Surrogate-model predictions

1. Sc$_3$InN(100) [Pm$\bar{3}$m] grown on aluminum carbide (0001) [R$\bar{3}$m]: ML-predicted r2SCAN+rVV10 (remark: this method failed a lab check: work of separation) W$_{sep}$ 1.5 J m⁻²
2. P42/mnm MoO2(001) on P4/mmm MnAl(001): ML-predicted r2SCAN+rVV10 W$_{sep}$ 2.8 J m⁻²
3. molybdenum monoboride (001) [I4$_1$/amd] grown on gallium(100) [Cmce]: ML-predicted r2SCAN+rVV10 W$_{sep}$ 2.6 J m⁻²
4. lanthanum antimonide (100) [Fm$\bar{3}$m] grown on strontium oxide (100) [Fm$\bar{3}$m]: ML-predicted r2SCAN+rVV10 (remark: this method failed a lab check: work of separation) W$_{sep}$ 0.6 J m⁻²
5. iridium(111) bonded to Ti-terminated Ti$_2$GaC(0001): ML-predicted r2SCAN+rVV10 (remark: this method has passed no lab check, and failed one on pairs that react) W$_{sep}$ 6.2 J m⁻²
6. LaRh$_2$(111) [Fd$\bar{3}$m] grown on NdCd(100) [Pm$\bar{3}$m]: ML-predicted r2SCAN+rVV10 W$_{sep}$ 2.8 J m⁻²
7. iridium(110) [Fm$\bar{3}$m] grown on SmSF(001) [P4/nmm]: ML-predicted r2SCAN+rVV10 (remark: this method failed a lab check: work of separation) W$_{sep}$ 2.1 J m⁻²
8. gold(111) [Fm$\bar{3}$m] grown on PtCoO$_2$(11$\bar{2}$0) [R$\bar{3}$m]: ML-predicted r2SCAN+rVV10 W$_{sep}$ 1.8 J m⁻²